Surrogate-model predictions for real and hypothetical materials:

Rb$_{6}$PtTe$_{2}$ [I$\bar{4}$m2]; ML-r²SCAN+rVV10; bulk modulus B 13 GPa
Li5Mg [Cmmm]; ML-r2SCAN meta-GGA; bulk modulus B 17 GPa
CoNi3Rh3Au [Cc]; ML-r2SCAN meta-GGA; bulk modulus B 209 GPa
C$_{18}$H$_{18}$S$_{4}$FeO$_{6}$ [P$\bar{1}$]; ML-r²SCAN+rVV10; bulk modulus B 15 GPa
F10NaSc3 [Pmma, orthorhombic]; ML-r2SCAN meta-GGA; bulk modulus B 72 GPa
In4Ta3O10 [I4/mmm]; ML-r2SCAN meta-GGA; bulk modulus B 132 GPa
NdZnPt [P6$_{3}$/mmc]; ML-r2SCAN meta-GGA; bulk modulus B 96 GPa
Ba$_{3}$BiS$_{6}$ [P2$_{1}$/c]; ML-r2SCAN meta-GGA; bulk modulus B 41 GPa
Sr$_{2}$MnPtO$_{6}$ [I4/mmm]; ML-r²SCAN+U; bulk modulus B 162 GPa
Ta$_{2}$RhAl$_{3}$ [P6$_{3}$/mmc]; ML-r2SCAN meta-GGA; bulk modulus B 190 GPa
WGe [P2$_{1}$3]; ML-r2SCAN meta-GGA; bulk modulus B 223 GPa
GaFe$_{3}$Sn$_{4}$B$_{3}$Au [Cc]; ML-r2SCAN meta-GGA; bulk modulus B 101 GPa
AgPt$_{2}$Se$_{3}$ [P$\bar{3}$m1]; ML-r2SCAN meta-GGA; bulk modulus B 58 GPa
Sr$_{2}$IrCuGa$_{4}$ [Amm2]; ML-r2SCAN meta-GGA; bulk modulus B 57 GPa
Cu2CdSiTe4 [I-42m]; ML-r2SCAN meta-GGA; bulk modulus B 56 GPa
Ca$_{2}$LuAg$_{3}$Pd$_{18}$ [P6$_{3}$/mmc]; ML-r2SCAN meta-GGA; bulk modulus B 140 GPa
Zr$_{3}$ScSi$_{2}$ [Immm]; ML-r2SCAN meta-GGA; bulk modulus B 112 GPa
potassium beryllium phosphate [Pnma]; ML-r2SCAN meta-GGA; bulk modulus B 71 GPa
Nb$_{2}$Ni$_{2}$Ir [P4/mbm]; ML-r2SCAN meta-GGA; bulk modulus B 249 GPa
C$_{22}$H$_{24}$N$_{4}$CaO$_{8}$ [P$\bar{1}$]; ML-r²SCAN+rVV10; bulk modulus B 15 GPa
beryllium fluoride [Ibam]; ML-r²SCAN+rVV10; bulk modulus B 17 GPa
olivine-type Mn$_{2}$GeSe$_{4}$; ML-r2SCAN meta-GGA; bulk modulus B 49 GPa
BiSb$_{2}$Zn [P3m1]; ML-r²SCAN+rVV10; bulk modulus B 46 GPa
NiPd2Sn4 [P1]; ML-r2SCAN meta-GGA; bulk modulus B 99 GPa
Sc$_{7}$Zr$_{2}$S$_{11}$ [P$\bar{1}$]; ML-r²SCAN+rVV10; bulk modulus B 88 GPa
MnSn2Te4 [C2]; ML-r2SCAN meta-GGA; bulk modulus B 23 GPa
Ba$_{3}$Ir$_{2}$Zn$_{4}$ [C2/m]; ML-r2SCAN meta-GGA; bulk modulus B 43 GPa
Sc4Co2NiGa [R-3m]; ML-r2SCAN meta-GGA; bulk modulus B 99 GPa
La$_{2}$Pd$_{2}$Al [C2/c]; ML-r2SCAN meta-GGA; bulk modulus B 77 GPa
Zr$_{3}$BaN [Pm$\bar{3}$m]; ML-r2SCAN meta-GGA; bulk modulus B 89 GPa
Ti$_{2}$VSn [C2/c]; ML-r2SCAN meta-GGA; bulk modulus B 112 GPa
SrAg$_{2}$CuF$_{6}$ [P2$_{1}$/c]; ML-r2SCAN meta-GGA; bulk modulus B 61 GPa